These calculated values have been blurred a little, so none is exact.

For lithium in rhodium at 900 K, the approximate DFT (r2SCAN) free energy of solute segregation to grain boundaries is -0.23 eV.
Approximate DFT (r2SCAN) puts the upper-bound migration energy E$_m$ parallel to the (0 0 1) plane for Ta hopping between interstitial positions in β-gallium(III) oxide (+5 charge state) (remark: In r2SCAN a form with the displaced host atom further from the guest, or the host further rearranged, lies up to 0.3 eV below the lowest compact form; The r2SCAN search in 240 sites also met a path whose top is at only about 1.6 eV) at about 2.6 eV.
For $\mathrm{S_{As}}$-$\mathrm{H_{i}}$ in CuAu-I ordered InGaAs$_2$ (an ordered alloy), the complex binding energy for neutral pair from neutral constituents (energy released on pairing) at the approximate hybrid DFT (HSE06) level of theory is about 0.35 eV.
The approximate r2SCAN with HSE06 band edges value of the Schottky barrier to the conduction band for NiSi$_2$/CdTe(001) (remark: this method failed a lab check: a barrier's change between two contacts on one III–V crystal; this method failed a lab check: a barrier's change between two nitrides or other such compounds on Si or Ge) is 0.05 eV.
The approximate r2SCAN+rVV10 with HSE06 band edges prediction for the conduction band offset of In$_2$Se$_3$-oct with respect to Cu$_2$WS$_4$ of In2Se3-oct/Cu$_2$WS$_4$ bilayer is -1.48 eV.
